Estimates from a network trained on simulations for possibly hypothetical materials (not simulated directly).

## BaPd₂Si₄ (space group I4/mmm, #139), (211) surface plane
an ML model of the study of adsorption in HSE06+D4 (starting from r2SCAN's structures) results
ΔE_ads of H (HSE06-D4): -0.46 eV

## NdPtGa (space group P-62m), (30-31) surface
an ML model of the study of adsorption in HSE06+D4 (starting from r2SCAN's structures) results
ΔE_ads of H (HSE06-D4): -0.63 eV

## ordered Mg₀.₇₅Hg₀.₂₅ (space group I4/mmm, #139), (114) surface plane
ML-RPBE results
DFT-RPBE adsorption energy E_ads of S: -1.69 eV

## La₂RhTe (space group P2₁/m, #11), (100) surface plane
an ML model of the study of adsorption in HSE06 (starting from r2SCAN's structures) results
E_ads(H) from HSE06: -0.81 eV

## Nb₄VGa₁₆Mo₃ (space group I4/mmm, #139), (411) surface plane
ML-RPBE results
DFT-RPBE adsorption energy E_ads of O: -0.83 eV

## Cs₃Hg₈ (space group Immm, #71), (121) surface plane
an ML model of the study of adsorption in HSE06+D4 (starting from r2SCAN's structures) results
CH₃ adsorption energy (HSE06+D4): 1.04 eV

## La2RuZn6 (space group C2/m), (131) surface
an ML model of the study of adsorption in HSE06+D4 (starting from r2SCAN's structures) results
CO adsorption energy (HSE06+D4): -2.15 eV

## SrFeGe₃ (space group I4mm, #107), (001) surface plane
ML-DFT-r2SCAN results
r2SCAN-calculated hydrogen adsorption energy ΔE_H: -0.29 eV

## ZrScC (space group C2/m, #12), (100) surface plane
ML-BEEF-vdW, on RPBE's structures results
energy of adsorption Ead of hydrogen at the BEEF-vdW level: -1.21 eV

## Ti3Fe5 (space group C2/m), (001) surface
ML-RPBE results
OH adsorption energy (RPBE): -1.39 eV

## Mo₂NiGe₂ (space group Immm, #71), (010) surface plane
an ML model of the study of adsorption in HSE06 (starting from r2SCAN's structures) results
adsorption energy E_ads of CO calculated with the HSE06 hybrid functional: -1.90 eV

## Pd₃Te (space group I4/mcm, #140), (101) surface plane
ML-DFT-r2SCAN results
r2SCAN-calculated hydrogen adsorption energy ΔE_H: -0.35 eV

## ordered MoGe₀.₅Si₀.₅ (space group P-6m2, #187), (10-12) surface plane
ML-RPBE results
DFT-RPBE adsorption energy E_ads of C: 1.73 eV

## LuNbO4 (space group I41/amd), (118) surface
an ML model of the study of adsorption in HSE06 (starting from r2SCAN's structures) results
E_ads(H) from HSE06: 0.98 eV

## CoPd4In (space group P21/m), (101) surface
an ML model of the study of adsorption in HSE06+D4 (starting from r2SCAN's structures) results
COOH adsorption energy (HSE06+D4): -1.18 eV

## Hf₈C₄N₃ (space group C2/m, #12), (001) surface plane
an ML model of the study of adsorption in HSE06+D4 (starting from r2SCAN's structures) results
ΔE_ads of O (HSE06-D4): -2.82 eV

## MnNiP₂ (space group P6₃/mmc, #194), (10-10) surface plane
ML-RPBE results
OH adsorption energy (RPBE): -0.10 eV

## V5O2 (space group C2/c), (100) surface
an ML model of the study of adsorption in HSE06+D4 (starting from r2SCAN+rVV10's structures) results
ΔE_ads of S (HSE06-D4): -3.34 eV

## RhTi2S4 (space group C2/m), (20-1) surface
ML-RPBE results
DFT-RPBE adsorption energy E_ads of H: 0.26 eV

## Y₃Fe₂W₆O₂₆ (space group P-1, #2), (11-1) surface plane
ML-RPBE results
DFT-RPBE adsorption energy E_ads of O: 2.98 eV

## Y5Cu2As (space group I4/mcm), (001) surface
an ML model of the study of adsorption in HSE06 (starting from r2SCAN's structures) results
E_ads(H) from HSE06: -1.02 eV

## Ni₃Al₃Si₂ (space group P-1, #2), (10-1) surface plane
ML-RPBE results
DFT-RPBE adsorption energy E_ads of N: -0.45 eV

## La₂Ni₂Bi (space group Cmmm, #65), (010) surface plane
an ML model of the study of adsorption in HSE06 (starting from r2SCAN+rVV10's structures) results
E_ads(O) from HSE06: -1.21 eV

## MoAu₂ (space group C2/m, #12), (001) surface plane
ML-RPBE results
DFT-RPBE adsorption energy E_ads of N: 2.44 eV